Properties predicted by machine learning for real and hypothetical materials.

FeMn2Mo2SSe5 (P-42m) by ML-DFT (r2SCAN) (remark: without LO-TO splitting) -> highest-frequency Γ mode without LO–TO splitting 359 cm⁻¹
K2MgSiI2O10 (P-3m1) by ML-DFT (r2SCAN) (remark: without LO-TO splitting) -> highest-frequency Γ mode without LO–TO splitting 892 cm⁻¹